However they are worded, all statements below give machine-learned estimates of the named method's results, not calculations or measurements. Some random noise has been added.

In the case of C on a host lattice site at an interface site in the ZrW₂ (relaxed from COD 1540828)/Si(100) stack (remark: an idealized interface), the dopant segregation energy (best interface site relative to the semiconductor interior, negative if the interface is preferred) from estimated r2SCAN meta-GGA is about -1.4 eV.
The estimated r2SCAN meta-GGA data give the relaxed separation energy per unit area for an overlayer of Pd(111) on NbN(001) with 7.2e14 O atoms per square centimetre at the buried interface (remark: not checked against measurements) as 0.9 J/m^2.
What does estimated HSE06 hybrid DFT give for the pair dissociation energy (energy needed to split the neutral pair into isolated neutral defects) of a complex of one Si atom in place of a host S atom and the As-on-S substitution at nearest-neighbour separation in 1L MoS₂? about 1.0 eV.
What does estimated HSE06 hybrid DFT give for the binding energy Eb (neutral defects, > 0 is attractive) of Ru on In's site next to interstitial S in zinc-blende InP (F-43m)? 0.7 eV.
Evaluating the binding energy (positive if they attract) (between neutral defects) for a substitutional titanium dopant adjacent to an interstitial sodium atom ($\mathrm{Ti_{Ge}}$–$\mathrm{Na_{i}}$) in diamond-cubic Ge with estimated HSE06 hybrid DFT gives 0.5 eV.
Estimated HSE06 hybrid DFT | Ba on Si's site next to Bi on C's site in 3C-SiC (F-43m) | binding energy (positive if they attract) (between neutral defects) | 1.2 eV
For a system consisting of a complex of one vacancy and one In and two N on adjoining lattice sites in silicon-I, the estimated HSE06 hybrid DFT total complex binding energy (summed formation energies of the neutral constituents minus that of the neutral cluster) is about 6.5 eV.
Based on estimated HSE06 hybrid DFT, the binding energy E_b for neutral pair from neutral constituents (energy cost of separating the pair) for the sodium-tantalum pair (Na_i–Ta_Ge) in diamond-cubic Ge is estimated at 0.46 eV.
The estimated HSE06 hybrid DFT functional places the stepwise interstitial binding energy for a single Mo interstitial attached to the dopant-decorated vacancy As3V in diamond-cubic germanium (remark: all defects neutral) at 2.9 eV.
Estimated relaxed interfacial work of separation for Pt(001) on Li-terminated LiAlO₂(101) with 4.0e14 N atoms per square centimetre where the two meet (remark: not checked against measurements) (estimated r2SCAN meta-GGA): 0.7 J/m^2.
